The reference value for the ML-estimated enthalpy of formation from the elements of Li2Zr3UTi3O16 is -3.4 eV/atom.